Estimates for ideal, clean interfaces

Within ML-estimated r2SCAN+rVV10, cubic ZrB12 (110) on a rhombohedral RhF3 (01-12) substrate (remark: this method failed a lab check: work of separation) is found to have a work of separation W_sep of 2.18 J m-2.

Within ML-estimated r2SCAN+rVV10, F-43m BP(110) on C2/c SrAl4O7(001) is found to have a work of separation W_sep of 1.38 J m-2.